Estimates from a network trained on simulations for materials that may not exist (not calculations)

TiCoTeO₆ (space group P-31c) | ML-DFT-HSE06 | estimated minimum direct band gap: 3.49 eV
Mg₃V₂Se₃S₄ (space group R3) | ML-r²SCAN+rVV10 | ΔE to next CB (same spin): 0.06 eV
K₃Ca₂UO₆ (space group C2/m) | ML-r²SCAN+U | conduction-band density-of-states effective mass: 7.5 mₑ
Ga₂Te₃ (space group P-3m1) | ML-r²SCAN+rVV10 | elastic modulus: 34.0 GPa
CoAl2F9 (space group P321) | ML-r²SCAN shifted to the HSE06 gap | static index of refraction (electronic only): 1.464
SrMg2BiAu (space group I4mm) | ML-DFT-r2SCAN | ρ0 × λ: 26.8 ×10⁻¹⁶ Ω m²
YGaIn2O6 (space group R3) | ML-DFT-r2SCAN | maximum TSM electromechanical coupling k²: 2.5 %
Sr₇CrN₄ (space group P-43m) | ML-DFT-r2SCAN | atomic volume: 27.0 Å3/atom
Co₃Ag₅Rh₂S₁₀ (space group P-4m2) | ML-r²SCAN+rVV10 | highest spin moment in any atom-centred sphere: 1.61 μ_B
Sn₅K₈O₅Zn (space group P2₁/c) | ML-r²SCAN+rVV10 shifted to the HSE06 gap | Abbe number: 5.39
Mn₃Ir₇ (space group C2/m) | ML-DFT-r2SCAN | Debye temperature (ΘD): 407 K
Ca₂MnO₃(AsO₄) (space group Cm) | ML-r²SCAN+U | d(log moment)/d(log volume): 0.16